# Values estimated by a neural network for known or invented materials (not first-principles results)

ML-r2SCAN+U run on Mn2Fe3O8 (C2/m, #12) finished: logarithmic derivative of the magnetic moment with respect to volume = 0.3
ML-r2SCAN+U run on Li5CrCl8 (Cmmm, #65) finished: logarithmic derivative of the magnetic moment with respect to volume = 0.1
ML-r²SCAN run on Ba11IrPd18F38 (P6/mmm, #191) finished: logarithmic derivative of the magnetic moment with respect to volume = 0.2
ML-r2SCAN+U run on Fe2Ni2Ir3O13 (P4/mmm, #123) finished: logarithmic derivative of the magnetic moment with respect to volume = 0.6
ML-r²SCAN run on Ti3VCo2 (P4/mmm) finished: logarithmic derivative of the magnetic moment with respect to volume = 2.7
ML-r²SCAN run on ZrFeNi6 (P4/mmm, #123) finished: logarithmic derivative of the magnetic moment with respect to volume = 0.6
ML-r²SCAN run on Mo2Co3Rh3 (Pm) finished: logarithmic derivative of the magnetic moment with respect to volume = 2.3
ML-r²SCAN run on Pa3Al3V6Fe3Co (R3m, #160) finished: logarithmic derivative of the magnetic moment with respect to volume = 5.4
ML-r2SCAN+U run on BaCoCu5Bi6Te2O20 (C2/c) finished: logarithmic derivative of the magnetic moment with respect to volume = 0.1
ML-r²SCAN run on NdZrCrB6 (Pbam) (remark: 4f moments left out) finished: logarithmic derivative of the magnetic moment with respect to volume = 1.9
ML-r²SCAN run on Ca3Ni2Pd7 (R-3m, #166) finished: logarithmic derivative of the magnetic moment with respect to volume = 1.6
ML-r2SCAN+U run on FeV(BO3)2 (R32) finished: logarithmic derivative of the magnetic moment with respect to volume = 0.1